ML estimates for known or invented materials (not calculations).

ML-DFT (r2SCAN) run on Fr2Y2Nb9O16 (P-1, #2) finished: shear modulus = 60 GPa
ML-r²SCAN+rVV10 run on CdZnInOF5 (Pna21, #33) finished: shear modulus = 30.3 GPa
ML-r²SCAN+rVV10 run on O8H8ClCuN2 (P21/c, #14) finished: shear modulus = 10.4 GPa
ML-DFT (r2SCAN) run on Sc2AgZn3 (Pmm2, #25) finished: shear modulus = 48.1 GPa